{"formula": "MgNbMnRu", "sg": "P4mm", "xc": "ML-r2SCAN meta-GGA", "perceptual lightness L*": 79}
{"formula": "ZrTi3AlIn3Ag4", "sg": "Pm", "xc": "ML-r2SCAN meta-GGA", "perceptual lightness L*": 77}
{"formula": "hexagonal MgHg₃", "sg": "P6₃/mmc, #194", "xc": "ML-r2SCAN meta-GGA", "perceptual lightness L*": 91}
{"formula": "tetragonal TbNdGe₃Pt₉", "sg": "I4/mmm, #139", "xc": "ML-r2SCAN meta-GGA", "perceptual lightness L*": 79}
{"formula": "hexagonal ZrMn₃Ge₂", "sg": "P6₃/mmc, #194", "xc": "ML-r2SCAN meta-GGA", "perceptual lightness L*": 76}
{"formula": "monoclinic CoTeSe₄", "sg": "C2/m, #12", "xc": "ML-r²SCAN+rVV10", "perceptual lightness L*": 75}
{"formula": "monoclinic Fe₆Co₉Sn₁₅Pd₅", "sg": "C2/m, #12", "xc": "ML-r2SCAN meta-GGA", "perceptual lightness L*": 78}
{"formula": "hexagonal Ca₂Ir₉Ga₆", "sg": "P6/mmm, #191", "xc": "ML-r2SCAN meta-GGA", "perceptual lightness L*": 82}
{"formula": "orthorhombic SrCaIr₂", "sg": "Amm2, #38", "xc": "ML-r2SCAN meta-GGA", "perceptual lightness L*": 69}
{"formula": "orthorhombic Ni₃MoPd₃Pt", "sg": "Cmcm, #63", "xc": "ML-r2SCAN meta-GGA", "perceptual lightness L*": 87}
{"formula": "rhombohedral Mn₂₄AsP₇", "sg": "R-3, #148", "xc": "ML-r2SCAN meta-GGA", "perceptual lightness L*": 76}
{"formula": "orthorhombic BaRhCd", "sg": "Pnma, #62", "xc": "ML-r2SCAN meta-GGA", "perceptual lightness L*": 77}